Formula  Functional  Remark  Density ρ [g/cm³]
amorphous Al17Te83 (at.%)  ML-r²SCAN+rVV10  a learned potential made the glass  5.28
amorphous ZnO-SnO2-In2O3 (molar ratio 72.2:24.7:3.1)  ML-r²SCAN+rVV10  a learned potential made the glass  6.05
Co34Cu16Zr15B35 glass (at.%)  ML-r²SCAN  a learned potential made the glass  7.44
amorphous Ge53Ta47 oxide  ML-r²SCAN+rVV10  a learned potential made the glass  5.65
amorphous Al2O3–SiO2–TiO2 (60 mol% Al2O3, 24 mol% SiO2, 16 mol% TiO2)  ML-r²SCAN+rVV10  a learned potential made the glass  3.13
Co53Ti29Sc18 glass (at.%)  ML-r²SCAN  a learned potential made the glass  6.19
amorphous Pb62Ti38 oxide  ML-r²SCAN+rVV10  a learned potential made the glass  7.03
amorphous W64Al20Zr16 oxide  ML-r²SCAN+rVV10  a learned potential made the glass  5.11
amorphous Si0.47Hf0.24Al0.21B0.08O1.24N0.41  ML-r²SCAN+rVV10  a learned potential made the glass  4.46
amorphous Ge9Te91 (at.%)  ML-r²SCAN+rVV10  a learned potential made the glass  5.62
amorphous In19As23Sb25S33 (at.%)  ML-r²SCAN+rVV10  a learned potential made the glass  5.04
amorphous Al2O3–SiO2–Na2O (48.5 mol% Al2O3, 46.2 mol% SiO2, 5.4 mol% Na2O)  ML-r²SCAN+rVV10  a learned potential made the glass  2.77
amorphous La0.51P0.31Al0.18O0.76N0.7  ML-r²SCAN+rVV10  a learned potential made the glass  5.07
amorphous W59B23N18 (at.%)  ML-r²SCAN  a learned potential made the glass  15.42
amorphous Ta2O5–SnO2 (34.2 mol% Ta2O5, 65.8 mol% SnO2)  ML-r²SCAN+rVV10  a learned potential made the glass  7.21
amorphous Ta2O5–PbO–SiO2 (39.9 mol% Ta2O5, 32.2 mol% PbO, 28 mol% SiO2)  ML-r²SCAN+rVV10  a learned potential made the glass  6.81
amorphous WO3–Y2O3–HfO2 (53.7 mol% WO3, 22 mol% Y2O3, 24.4 mol% HfO2)  ML-r²SCAN+rVV10  a learned potential made the glass  6.47
amorphous Y90Bi10 oxide  ML-r²SCAN+rVV10  a learned potential made the glass  5.56
amorphous ZnO-In2O3-SnO2 (molar ratio 64:16.3:19.8)  ML-r²SCAN+rVV10  a learned potential made the glass  6.27
amorphous Sc13Si5As49Se33 (at.%)  ML-r²SCAN+rVV10  a learned potential made the glass  4.35
amorphous Zr62Mg29Cu9  ML-r²SCAN  a learned potential made the glass  5.26
amorphous Al56Se34Ga10 oxide  ML-r²SCAN+rVV10  a learned potential made the glass  3.81
amorphous ZrO0.55N0.97  ML-r²SCAN+rVV10  a learned potential made the glass  5.58
amorphous Ta2O5–HfO2 (86.9 mol% Ta2O5, 13.1 mol% HfO2)  ML-r²SCAN+rVV10  a learned potential made the glass  7.61
amorphous TeO2–La2O3–BaO (78.1 mol% TeO2, 18.3 mol% La2O3, 3.6 mol% BaO)  ML-r²SCAN+rVV10  a learned potential made the glass  5.58
amorphous In40Ag29S31 (at.%)  ML-r²SCAN+rVV10  a learned potential made the glass  6.54
amorphous SiO2–B2O3–P2O5 (73.4 mol% SiO2, 19 mol% B2O3, 7.6 mol% P2O5)  ML-r²SCAN+rVV10  a learned potential made the glass  2.15
W45Co27Si19B9 glass (at.%)  ML-r²SCAN  a learned potential made the glass  13.51
amorphous Si57Al22Hf21 oxynitride with 50% N  ML-r²SCAN+rVV10  a learned potential made the glass  4.55
amorphous BaO–Ta2O5 (76.5 mol% BaO, 23.5 mol% Ta2O5)  ML-r²SCAN+rVV10  a learned potential made the glass  6.30
amorphous Ta2O5–SiO2–TiO2 (80.2 mol% Ta2O5, 10.8 mol% SiO2, 9 mol% TiO2)  ML-r²SCAN+rVV10  a learned potential made the glass  7.02
a-Hf29.8Si8.4O32.8N29.1  ML-r²SCAN+rVV10  a learned potential made the glass  8.63